Compound & Space group & Method & Estimated bandgap energy [eV] \\
\hline
ThV2SiCO2 & Pmmm & ML-DFT (r2SCAN) & 0.00 \\
F$_{37}$MgNa$_{3}$SbTl$_{12}$Zn & P4/nmm & ML-r2SCAN+rVV10 & 0.06 \\
AlCd$_{2}$Co$_{3}$IrPt$_{2}$Ti$_{3}$ & C2/m & ML-DFT (r2SCAN) & 0.00 \\
Sc$_{5}$Se$_{5}$Si & I$\bar{4}$3m & ML-DFT (r2SCAN) & 0.00 \\